β-AlGaO3/β-Al0.5In0.25Ga1.25O3 on β-Al0.5In0.25Ga1.25O3(−201)
functional: an ML model of a dielectric-dependent hybrid + SOC
remark: this method failed a lab check
barrier height for holes going from β-AlGaO₃ to β-Al₀.₅In₀.₂₅Ga₁.₂₅O₃: -0.3 eV

RbNdMo2O8 (Pbcn), Nb on Mo's site, in the growth that favours it most
functional: ML-r²SCAN with HSE06 band edges
remark: further charges may be stable
formation energy with the Fermi level at midgap: 1.8 eV